| Formula | Space group | System | Functional | Remark | Result |
|---|---|---|---|---|---|
| cadmium sulfide–ZnxCd1−xS (x = 0.3125) heterointerface, (110) orientation, at the in-plane lattice constant of InP | - | - | ML-HSE06+SOC | this method failed a lab check | E_v(first layer) - E_v(second layer) -0.09 eV |
| amorphous Ga16Sb26Te19Se39 (at.%) | - | - | an ML model of a learned potential | - | ρ_mass 5.29 g/cm^3 |
| olivine-type Mg2GeS4 | - | Zn on the Ge site | an ML model of the study of a defect (r2SCAN, against HSE06's band edges, with one trapped carrier's self-interaction removed) | further charges may be stable | ΔH_f of the defect at E_F = E_VBM + E_g/2 in its most favorable growth limit 1.42 eV |
| SrMgSi2P2S12 | P-1 | - | ML-hybrid DFT (HSE06) | - | ion-clamped dielectric constant 4.46 |
| Cr3Ge on 6H-SiC(0001) | - | - | ML-DFT (r2SCAN) | - | specific interface energy γ_i 2.49 J m-2 |
| cubic Sc3MgCo4 intermetallic | Im-3m | (211) surface plane | ML-DFT (r2SCAN) | - | surface formation energy 1.87 J m-2 |
| cubic RaZnSi4S10 | P-43n | - | ML-r2SCAN+U | without LO-TO splitting | highest optical phonon frequency at Γ 623 cm-1 |
| trigonal strontium lanthanum titanium oxide SrLa4Ti4O15 | P3c1 | - | ML-G₀W₀@HSE06 with spin-orbit coupling | - | estimated bandgap energy 5.13 eV |
| rhombohedral thallium strontium oxide Tl2SrO2 | R-3m | - | ML-DFT (r2SCAN) | - | ε(0) 19.2 |
| Mg-ended magnesium diboride (0001) covered by bismuth(0001) | - | - | ML-r2SCAN+rVV10 | this method failed a lab check | ideal work of separation (W_sep) 0.82 J m-2 |
| triclinic Mn3Al7AgSnSe9S7 | P-1 | - | ML-hybrid DFT (HSE06) | - | formation enthalpy -1.01 eV atom⁻¹ |
| orthorhombic Ag2SiScF7 | Imm2 | Ag vacancy diffusion, ion charge: 1, path: the easiest | ML-HSE06 on a learned potential's paths | - | migration energy 0.19 eV |
| tetragonal zinc indium aluminum sulfide ZnInAlS4 | I-4 | - | ML-r2SCAN+rVV10 | without LO-TO splitting | highest optical phonon frequency at Γ 442 cm-1 |
| sodium tantalate–KxAg1−xNbO3 (x = 0.5) heterointerface, (001) orientation, at the in-plane lattice constant of AgNbO3 | - | - | an ML model of a dielectric-dependent hybrid+SOC | this method failed a lab check | E_v(first layer) - E_v(second layer) -0.68 eV |
| BePd on InGaAs2(001) | - | - | ML-r2SCAN with HSE06 band edges | this method failed a lab check | Φ_Bn -0.01 eV |
| triclinic In9As3WS22 | P-1 | In-site vacancy, in the growth that favours it most | ML-r2SCAN+rVV10 with HSE06 band edges | further charges may be stable | midgap formation energy 0.79 eV |
| monoclinic Ca3La9Zn9Fe2Ir10(20-3) | Cm | - | ML-BEEF-vdW, on RPBE's structures | - | adsorption energy ΔE_H calculated with the BEEF-vdW functional -0.61 eV |
| P63/mmc V2GaC(0001)/Pmc21 ScAlN2(110) [wurtzite (10-10)] interface, lattice match 4 | - | - | ML-r2SCAN+rVV10 with HSE06 band edges | this method failed a lab check | Φ_Bn 1.38 eV |
| aluminum(110)/1L tin monoxide | - | - | ML-r2SCAN+rVV10 | - | W_ad (unrelaxed) 0.63 J m-2 |
| triclinic barium cadmium pyrophosphate (BaCdP2O7) | P-1 | (1-10) surface plane, from the bulk band edges | ML-DFT (r2SCAN) | - | VBM depth below vacuum 7.19 eV |
| triclinic yttrium cobalt fluoride YCoF6 | P-1 | - | ML-r2SCAN+U | - | valence-band hole effective mass 14.6 mₑ |
| Td-WTe2/1L antimony telluride | - | - | ML-r2SCAN+rVV10 with HSE06 band edges | this method failed a lab check | Φ_Bn 0.29 eV |
| monoclinic NaRu(MoO4)2 | C2/m | - | ML-DFT (r2SCAN) | - | formation enthalpy -1.86 eV atom⁻¹ |
| crystalline Zr3AlN4 on amorphous ZrO2 with 2 O/nm² between them | - | - | ML-DFT (r2SCAN) | a learned potential made the glass | W_sep (unrelaxed) 4.53 J m-2 |
| tetragonal AgCuInGaS4(100) | I-4 | - | ML-r2SCAN+rVV10 | - | surface formation energy 0.86 J m-2 |
| tetragonal FeTiPdPt intermetallic | I-4m2 | - | ML-DFT (r2SCAN) | - | Drude plasma energy ħΩ_p 4.44 eV |
| Zr3Pd2Ga4 | C2/m | - | ML-DFT (r2SCAN) | - | estimated bandgap energy 0.00 eV |
| monoclinic calcium magnesium oxide Ca2Mg3O8(021) | C2/m | from the bulk band edges | ML-hybrid DFT (HSE06) | - | VBM depth below vacuum 6.28 eV |
| monolayer HfSe2 on VTe2 | - | - | ML-r2SCAN+rVV10 with HSE06 band edges | this method failed a lab check | Φ_Bn 0.27 eV |
| Sc2Mo3O12 | Pbcn | interstitial H, in the growth that favours it most | ML-r2SCAN with HSE06 band edges | further charges may be stable | midgap formation energy 0.04 eV |
| rhombohedral Mn8W2C5O8 | R-3m | - | ML-DFT (r2SCAN) | - | bulk modulus 149 GPa |
| triclinic CsZrPS5 | P-1 | - | ML-hybrid DFT (HSE06) | - | estimated bandgap energy 2.79 eV |